Machine-learning estimates, not calculations

## Im-3m Fe(111) on Fm-3m Au(110)
estimated r2SCAN+rVV10 results
W_sep: 3.38 J/m^2

## In(001) [I4/mmm] on top of MoO2(100) [P2_1/c]
estimated r2SCAN+rVV10 results
W_sep: 0.87 J/m^2

## R-3c IrF3(01-12) on P2/c ScTaO4(010)
estimated r2SCAN+rVV10 results
W_sep: 1.68 J/m^2

## Ba3In2O6(001) [I4/mmm] on top of UO3(100) [Pm-3m]
estimated r2SCAN+rVV10 results
W_sep: 1.23 J/m^2

## Ni3Sn4(20-1) [C2/m] on top of Nb3Sn(100) [Pm-3n]
estimated r2SCAN+rVV10 results
W_sep: 3.11 J/m^2

## Ce(001) bonded to HfO2(111) (baddeleyite structure)
estimated r2SCAN+rVV10 results
remark: this method failed a lab check: a work of adhesion's change between two substrates
W_sep: 1.82 J/m^2

## P6/mmm NbB2(10-11) on P-3m1 TiSe2(0001)
estimated r2SCAN+rVV10 results
W_sep: 0.72 J/m^2

## VRh3(100) [Pm-3m] on top of ScGe(111) [Cmcm]
estimated r2SCAN+rVV10 results
W_sep: 3.86 J/m^2